Surrogate-model predictions

1. monoclinic HfO2 (space group P21/c), Sn on Hf's site next to interstitial vanadium (V, which isn't a vacancy): ML-predicted hybrid DFT (HSE06) pairing energy ((Sn_Hf-vanadium_i)^{+} from Sn_Hf^{0} + vanadium_i^{+}, positive means attraction) 0.4 eV